{"compound": "ordered Hg0.5Cd0.5O", "space_group": "R-3m, rhombohedral", "system": "Li atom occupying a Cd lattice site", "method": "ML-r2SCAN with HSE06 band edges", "remark": "further charges may be stable", "acceptor ionization energy (0/-1) [eV]": 0.31}
{"compound": "KBiNb2O7(100) slab", "space_group": "Pmc2_1, orthorhombic", "system": "from the bulk band edges", "method": "ML-r²SCAN", "E_vac − E_VBM [eV]": 5.27}
{"compound": "Pm-3m TaIr3 (111)/P-3m1 Er2O2Se (0001) Schottky contact", "method": "ML-r2SCAN+rVV10 with HSE06 band edges", "remark": "this method failed a lab check; 4f levels left out", "barrier height Φ_Bn [eV]": 1.68}
{"compound": "P63mc InN(0001)B on Pnnm InS(101)", "method": "ML-r2SCAN+rVV10", "remark": "this method failed a lab check", "interfacial work of separation [J/m^2]": 1.79}
{"compound": "Fm-3m Pt (100)/Pnma Ca2Si (100) stack", "method": "ML-r2SCAN+rVV10", "remark": "this method failed a lab check", "interfacial work of separation [J/m^2]": 3.40}
{"compound": "iodine in iridium at 800 K", "method": "ML-r²SCAN", "ΔG_seg (bulk → GB) [eV]": -1.76}
{"compound": "Pd3In", "space_group": "I4/mmm", "system": "In and Pd on each other's sites, charge: 0", "method": "ML-r²SCAN", "ΔE for site exchange of a nearby atom pair [eV]": 1.04}
{"compound": "GaTaO2(001) slab", "space_group": "P2_1/m, monoclinic", "method": "ML-r²SCAN", "work function [eV]": 4.12}